{"compound": "melt-quenched amorphous InO0.57N0.62", "method": "ML-r²SCAN with HSE06's shift", "remark": "a learned potential made the glass; this method failed a lab check", "estimated Tauc gap [eV]": 1.45}
{"compound": "melt-quenched amorphous Te67Ge24Se9", "method": "ML-r²SCAN with HSE06's shift", "remark": "a learned potential made the glass; this method failed a lab check", "estimated Tauc gap [eV]": 0.65}
{"compound": "melt-quenched amorphous HfO2–Ta2O5–SiO2–ZrO2 (57.9 mol% HfO2, 25.8 mol% Ta2O5, 8.8 mol% SiO2, 7.5 mol% ZrO2)", "method": "ML-r²SCAN with HSE06's shift", "remark": "a learned potential made the glass; this method failed a lab check", "estimated Tauc gap [eV]": 4.91}
{"compound": "melt-quenched amorphous Se43Te41Sb16", "method": "ML-r²SCAN with HSE06's shift", "remark": "a learned potential made the glass; this method failed a lab check", "estimated Tauc gap [eV]": 0.72}
{"compound": "melt-quenched amorphous Hf0.62Al0.38O0.87N0.63", "method": "ML-r²SCAN with HSE06's shift", "remark": "a learned potential made the glass; this method failed a lab check", "estimated Tauc gap [eV]": 3.66}
{"compound": "amorphous Ge32Te52Se16", "method": "ML-r²SCAN with HSE06's shift", "remark": "a learned potential made the glass; this method failed a lab check", "estimated Tauc gap [eV]": 0.65}
{"compound": "melt-quenched amorphous Si0.51Al0.39Zr0.1O1.62N0.12", "method": "ML-r²SCAN with HSE06's shift", "remark": "a learned potential made the glass; this method failed a lab check", "estimated Tauc gap [eV]": 5.27}
{"compound": "melt-quenched amorphous La2O3–PbO–TiO2 (46 mol% La2O3, 39.4 mol% PbO, 14.6 mol% TiO2)", "method": "ML-r²SCAN with HSE06's shift", "remark": "a learned potential made the glass; this method failed a lab check", "estimated Tauc gap [eV]": 3.16}
{"compound": "amorphous Ag16Sb10Sn74", "method": "ML-r²SCAN with HSE06's shift", "remark": "a learned potential made the glass; this method failed a lab check", "estimated Tauc gap [eV]": 0.52}
{"compound": "melt-quenched amorphous Se61Ge29Te10", "method": "ML-r²SCAN with HSE06's shift", "remark": "a learned potential made the glass; this method failed a lab check", "estimated Tauc gap [eV]": 1.44}
{"compound": "melt-quenched amorphous Se87Al13", "method": "ML-r²SCAN with HSE06's shift", "remark": "a learned potential made the glass; this method failed a lab check", "estimated Tauc gap [eV]": 1.40}
{"compound": "melt-quenched amorphous SiO2–La2O3–Al2O3 (58.2 mol% SiO2, 21.3 mol% La2O3, 20.6 mol% Al2O3)", "method": "ML-r²SCAN with HSE06's shift", "remark": "a learned potential made the glass; this method failed a lab check", "estimated Tauc gap [eV]": 6.42}